Surrogate-model predictions

HfZrO4 (Pc), I on O's site next to W on Zr's site, an ordered alloy by ML-estimated hybrid DFT (HSE06) => pair binding energy (I_O^{•••••} + W_Zr^{••} → (I_O-W_Zr)^{•••••••}, isolated defects minus complex) -0.95 eV
low quartz (SiO2), iodine at the oxygen position neighboring sodium at the silicon position by estimated hybrid DFT (HSE06) (remark: shallow levels aren't counted) => (2+/1+) defect level above the top of the valence band 1.49 eV
ferroelectric orthorhombic HfO2, carbon at the hafnium position neighboring fluorine at the oxygen position by estimated hybrid DFT (HSE06) => pair binding energy (C_Hf′′′′′ + F_O′ → (C_Hf-F_O)′′′′′′, isolated defects minus complex) 2.04 eV
cubic GaAs (F-43m, #216), germanium interstitial migration, zinc-blende, q = -2 by ML-predicted DFT (r2SCAN) => migration barrier 0.96 eV
cubic GaP (F-43m, #216), nitrogen interstitial migration, zinc-blende, q = -3 by ML-DFT (r2SCAN) => migration barrier 1.54 eV
corundum (Al2O3), iron at the aluminum position neighboring the aluminum self-interstitial by ML-hybrid DFT (HSE06) => pair binding energy (EF at midgap, isolated defects minus complex) 2.67 eV
4H-SiC (P63mc), Sb on Si's site next to interstitial N by ML-hybrid DFT (HSE06) => pair binding energy (Sb_Si^{•} + N_i′ → (Sb_Si-N_i)^{×}, isolated defects minus complex) 0.49 eV
zinc-blende InP, indium vacancy neighboring an interstitial vanadium atom by ML-estimated hybrid DFT (HSE06) => pair binding energy (neutral pair from neutral constituents, isolated defects minus complex) 4.39 eV
monoclinic ZrO2 (P21/c, #14), silicon at the oxygen position neighboring tungsten at the zirconium position by surrogate hybrid DFT (HSE06) => pair binding energy (Si_O′′ + W_Zr′ → (Si_O-W_Zr)′′′, isolated defects minus complex) 0.7 eV
hexagonal ZnO (P63mc, #186), silver interstitial migration, wurtzite, q = +2 by ML-predicted DFT (r2SCAN) => migration barrier 0.55 eV
zinc-blende Si0.5Ge0.5 (F-43m, #216), tin at the germanium position neighboring an interstitial vanadium atom, ordered alloy by ML-predicted hybrid DFT (HSE06) (remark: shallow levels aren't counted) => (1+/0) defect level above the top of the valence band 0.93 eV
CuAu-I ordered InGaAs2 (P-4m2), Be on Ga's site next to interstitial Co, an ordered alloy by ML-hybrid DFT (HSE06) => pair binding energy (Be_Ga′ + Co_i^{••} → (Be_Ga-Co_i)^{•}, isolated defects minus complex) 0.85 eV
hexagonal WS2 (P63/mmc, #194), zirconium interstitial migration, bulk 2H, q = +4 by ML-DFT (r2SCAN) => migration barrier 1.46 eV
tetragonal rutile SnO2, tellurium at the oxygen position neighboring an interstitial copper atom by estimated hybrid DFT (HSE06) => pair binding energy (Te_O^{••••••} + Cu_i^{••} → (Te_O-Cu_i)^{••••••••}, isolated defects minus complex) -2.7 eV
wurtzite BeO, fluorine at the oxygen position neighboring niobium at the beryllium position by ML-predicted hybrid DFT (HSE06) (remark: shallow levels aren't counted) => (2−/3−) defect level above the top of the valence band 9.02 eV
wurtzite GaN (P63mc), Na on Ga's site next to interstitial N by ML-estimated hybrid DFT (HSE06) (remark: shallow levels aren't counted) => (1+/0) defect level above the top of the valence band 1.24 eV